Estimates, from a fitted model

Columns: ML-estimated fundamental gap [electron-volts]; ML-estimated Debye temperature [kelvins]; ML-estimated incompressibility [GPa]
EuTi6N9 = 0.9 655 232
(H3O)NaSeO4 = 5.2 320 24.9
LiTa0.05Sb3Pb0.95S6 = 1.5 205 29.9
Mg3Zr2Cr4O19 = 2.3 447 70
Rb2.76Cs0.24LaBr6 = 5.1 125 12.7
GdSc0.3In0.7O3 = 4.4 417 159
Fe3GaS6 = 0.64 338 68
Cu0.03As1.94Se0.882Te2.058 = 0.80 189 37.3
Gd1.4Sc0.6Se3 = 1.0 241 70
CsSnBr2.65F0.35 = 2.0 133 15.1
Co0.04Zn1.724H2.529I = 4.0 182 16.5
Rb0.08Na0.92Cl = 8.3 294 24.2
CsPrCdS3 = 3.1 194 28.3
orthorhombic K4FeC2O6 [Fddd, No. 70] = 2.9 313 41.3
Gd(AgTe)3 = 0.68 157 43.9
SnPd2O5 = 0.9 395 180
K2HfSe3 = 2.0 169 21.8
AgBi(PO3)2 = 3.2 299 58
KAuS2 = 1.7 164 21.7
BaAuI4.6Cl0.4O15 = 2.6 199 29.0
Na2Ce3Ho3Sb2S13 = 1.6 265 58
GdTmS3 = 2.2 272 80
Ba7GeN6 = 1.2 213 50
Ba2LaTaO6 = 4.5 322 130